Note: every value here is a machine-learned estimate of the named method's result; none was calculated or measured. Some random noise has been added.

For a system consisting of the Re (0001)/TaN-terminated ε-TaN-type TaN (11-21) interface after the addition of Cl at 0.81 monolayer coverage (remark: this method has passed no lab check, and failed one on pairs that react), the surrogate r2SCAN+rVV10 relaxed separation energy per unit area is about 2.04 J m⁻².
The entry for Bi on P's site next to interstitial N in zinc-blende GaP (F-43m) records the surrogate HSE06 binding energy of the complex for neutral defects (positive = bound) as -0.1 eV.
Result for a single Ag interstitial at the interface of ZrCu5 on Si (111) (remark: an idealized interface), surrogate r2SCAN level, segregation energy per atom (most stable interface position minus a position inside the semiconductor): about -2.4 eV.
Our surrogate r2SCAN+rVV10 estimate of the relaxed film-substrate work of separation for the Cd (0001)/MoSi2 (110) stack with B at an areal density of 7.6 nm^-2 between the layers (remark: this method has passed no lab check, and failed one on pairs that react) is 1.3 J m⁻².
The binding energy for neutral defects (positive if bound) for substitutional cobalt adjacent to lithium at an interstitial site (Co_Ge–Liᵢ) in α-Ge, according to surrogate HSE06, is 1.1 eV.
The short answer is that the surrogate r2SCAN+rVV10 interfacial work of separation for Cu (111) on TiN (001) with 2.8 atoms/nm² of F trapped beneath the film (remark: this method has passed no lab check, and failed one on pairs that react) is 0.9 J m⁻².
The short answer is that the surrogate r2SCAN interfacial segregation energy (energy at the preferred interface site, taking the semiconductor interior as zero) for an interstitial Ta atom at the interface that Si (001) forms with TiIr (remark: an idealized interface) is about -2.31 eV.
The surrogate r2SCAN data give the relaxed work of separation (cost per unit area of detaching the film, with the impurity on the more favourable face) for the AgMg (110)-on-MoB (112) interface carrying 0.45 ML of B (remark: not checked against measurements) as 2.4 J m⁻².
Within the surrogate HSE06 approximation, the E_b (energy cost of separating the pair) for neutral defects for a defect pair of hafnium at the gallium position and lithium at the gallium position (Hf(Ga)–Li(Ga)) in 3C-GaP takes the value about 2.4 eV.
In the surrogate r2SCAN+rVV10 description of MgF2 (100) coated with Ga (010), with 9.8e14 P atoms per square centimetre at the boundary (remark: this method failed a lab check: a work of adhesion's change between two substrates), the film-substrate work of separation (including relaxation, with the impurity remaining on the surface where it is more stable) is about 0.37 J m⁻².
We consider an extra Ru atom between lattice sites trapped by a vacancy decorated with four Ge on adjacent substitutional sites in elemental silicon-I, for which the surrogate HSE06 trap binding energy (last interstitial only, all species neutral, positive if trapped) is 3.3 eV.
